Estimates, from a fitted model

# ML-estimated thermal conductivity [W m⁻¹ K⁻¹]; ML-estimated CTE [×10⁻⁶ K⁻¹]; ML-estimated Young's modulus [GPa]; ML-estimated ΔH_f [eV atom⁻¹]
CaZnN: 17.4 15 130 -0.69
TaNiSb: 8.0 9 160 -0.30
Y₂NbFeO₇: 2.27 8 200 -3.1
NiSn₃P₄: 15.4 11 100 -0.20
K₃Mg₂In: 11.7 38 13 -0.06
LiY₀.₈Lu₀.₂F₄: 4.51 13 90 -4.1
ScAsSe₄ [P1̄]: 1.75 15 36 -0.79
Ba6AlN5: 1.17 15 53 -0.8